ML estimates

According to ML-HSE06, potassium barium indium phosphide (K2Ba7In14P15) [P21/c] has an estimated min. direct gap of 0.94 eV.
According to ML-HSE06+D3, Rb2P2H2ICl [Pm] has an estimated min. direct gap of 3.47 eV.
At the ML-HSE06 level, cadmium manganese iron telluride (CdMn2FeTe4) [I-42m] shows an estimated min. direct gap of 2.25 eV.
According to ML-HSE06, lanthanum aluminum chromium sulfide (La2AlCrS6) [P21/c] has an estimated min. direct gap of 2.02 eV.
According to ML-r²SCAN+rVV10, Ag2InAlTe4 [P63/mmc] has an estimated min. direct gap of 0.49 eV.
At the ML-r²SCAN+U level, Tb2Ga2TeWO12 [P63] (remark: 4f levels left out) shows an estimated min. direct gap of 3.61 eV.
According to ML-r²SCAN+rVV10, potassium lead chloride (K4PbCl6) [R-3c] has an estimated min. direct gap of 4.66 eV.
According to ML-r2SCAN, potassium bismuth oxide (KBiO2) [P63/mmc] has an estimated min. direct gap of 2.32 eV.
At the ML-HSE06 level, calcium beryllium hydride (CaBe2H6) [C2/c] shows an estimated min. direct gap of 4.81 eV.
At the ML-HSE06 level, rubidium sodium calcium arsenide (RbNaCa2As2) [Pc] shows an estimated min. direct gap of 2.08 eV.
At the ML-r2SCAN level, Sr3Ga2Si2CO12 [Pca21] shows an estimated min. direct gap of 4.61 eV.
At the ML-HSE06 level, V2O3F3 [P1] shows an estimated min. direct gap of 2.77 eV.
At the ML-r2SCAN level, GeSe [P213] shows an estimated min. direct gap of 1.49 eV.
According to ML-GW (G0W0@r²SCAN), thorium molybdenum sulfide (ThMo3S8) [P-6m2] has an estimated min. direct gap of 1.66 eV.
At the ML-r2SCAN level, Ba2ScO3F [I4mm] shows an estimated min. direct gap of 4.21 eV.
According to ML-r2SCAN, K2CdBe2F8 [P21] has an estimated min. direct gap of 6.14 eV.
According to ML-HSE06, Li4ZnMn3(PO4)4 [Pm] has an estimated min. direct gap of 4.58 eV.
At the ML-HSE06 level, ZnAlPS [Pm] shows an estimated min. direct gap of 3.07 eV.
According to ML-HSE06, SrHf4O9 [Pbca] has an estimated min. direct gap of 5.79 eV.
At the ML-HSE06 level, Li7NbO6 [P213] shows an estimated min. direct gap of 5.77 eV.
At the ML-HSE06 level, Na6TaNbSe8 [Cmcm] shows an estimated min. direct gap of 2.35 eV.
According to ML-r²SCAN+rVV10, Cd3SeS2 [P21] has an estimated min. direct gap of 1.38 eV.
According to ML-HSE06, C24H30Dy2O18V6 [P-1] (remark: 4f levels left out) has an estimated min. direct gap of 3.08 eV.
According to ML-r²SCAN+rVV10, LuI3 [R-3] has an estimated min. direct gap of 3.54 eV.
At the ML-HSE06 level, Sn3SiS8 [P-42m] shows an estimated min. direct gap of 1.90 eV.
At the ML-r2SCAN level, SrMgBe4H12 [I-42d] shows an estimated min. direct gap of 4.91 eV.
According to ML-HSE06, C6H6CuN5 [Pmmn] has an estimated min. direct gap of 4.56 eV.
At the ML-r²SCAN+U level, Li4CoPO6 [C2] shows an estimated min. direct gap of 3.11 eV.
According to ML-r²SCAN+U, calcium magnesium oxide (CaMg4O9) [P4/n] has an estimated min. direct gap of 4.12 eV.
At the ML-r2SCAN level, NaLaCr2O8 [P4/nnc] shows an estimated min. direct gap of 2.79 eV.
At the ML-r2SCAN level, Cu3SbS3 [P21/c] shows an estimated min. direct gap of 1.28 eV.
At the ML-HSE06 level, barium titanium vanadium oxide (Ba3Ti2V2O12) [Pn-3m] shows an estimated min. direct gap of 2.54 eV.